Estimates only: a machine-learned model predicted what each named method would give, and no value below is a calculation or measurement. Some random noise has been added.

The surrogate HSE data give the interstitial trapping energy (energy before capture minus energy after, neutral charge states throughout) for sodium at an interstitial site bound to the vacancy-dopant cluster B4V in diamond-cubic germanium (Fd3̄m) as about 2.7 eV.
With surrogate HSE, the binding energy (positive if they attract) (between neutral defects) for Fe on Si's site next to interstitial Ru in 4H-SiC (P63mc) is about 3.4 eV.
[surrogate r2SCAN+rVV10] The impurity-modified work of separation for the Ta(110)-on-C-terminated antiperovskite-type Ti3AlC(111) interface carrying sulfur at 5.0 atoms per nm² (remark: this method has passed no lab check, and failed one on pairs that react) is 2.99 J/m².
Question: For a defect pair of aluminum substituting for silicon and an interstitial lithium atom (Al$_{\mathrm{Si}}$–Li$_{\mathrm{i}}$) in zinc-blende Si$_{0.5}$Ge$_{0.5}$ (F$\bar{4}$3m, an ordered alloy), what is the binding energy (positive if they attract) (between neutral defects) in surrogate HSE? Answer: 1.45 eV.
Checked the surrogate HSE binding energy (positive if they attract) (between neutral defects) for the Au_{Ga}–Pt_{Ga} center in beta-gallium oxide (#12) and got 0.4 eV.
In surrogate HSE, the binding energy Eb (positive if bound) for neutral pair from neutral constituents associated with C on O's site next to Sc on Cu's site in Cu2O (Pn-3m) is about 1.4 eV.
With the surrogate r²SCAN functional, the separation energy per unit area (after relaxation, impurity kept on the side that minimizes the energy) for La(001) deposited over 2.6e14 atoms/cm² of nitrogen on wurtzite-type GaN(11-20) (remark: not checked against measurements) works out to about 2.07 J/m².
The surrogate HSE functional places the binding energy (positive if they attract) (between neutral defects) for S on O's site next to interstitial Cr in hexagonal La2O3 (P-3m1) at 0.3 eV.
System: Bi on Ge's site next to interstitial S in zinc-blende SiGe (F-43m, an ordered alloy); functional: surrogate HSE; binding energy of the complex for neutral pair from neutral constituents (positive = bound): about 0.8 eV.
Question: For diamond-cubic Ge (Fd-3m) containing the Mn_i defect attached to a dopant-vacancy complex of composition Al4V, what is the trap binding energy (last interstitial only, all species neutral, positive if trapped) in surrogate HSE? Answer: 2.5 eV.
Our surrogate HSE estimate of the interstitial detachment energy (cost of moving the added interstitial far from the cluster, all species neutral) for interstitial sodium bound to a single AlV defect in α-germanium is about 1.4 eV.
For the pairing energy for neutral pair from neutral constituents (positive = bound) for the F_Si-Cu_i associate in Si-I, the surrogate HSE value is 2.2 eV.
The surrogate HSE number for the binding energy (positive if they attract) (between neutral defects) of Sb on O's site next to interstitial Na in α-Al2O3 (R-3c) is about 3.90 eV.
Result for the Pb(001)/TaN(110) (rock salt type) interface after the addition of nitrogen at an areal density of 10.1 nm^-2 (remark: this method has passed no lab check, and failed one on pairs that react), surrogate r2SCAN+rVV10 level, relaxed separation energy per unit area: 0.19 J/m².
Surrogate HSE puts the binding energy (positive if they attract) (between neutral defects) for the complex formed by the Ge vacancy and an interstitial Li atom (V_Ge–Li_i) in rutile GeO2 at 5.90 eV.
For a system consisting of the NiAl(110)/rock salt-type NbN(001) interface after the addition of 12.0 atoms/nm² of chlorine (remark: not checked against measurements), the surrogate r²SCAN relaxed work of separation is 1.1 J/m².
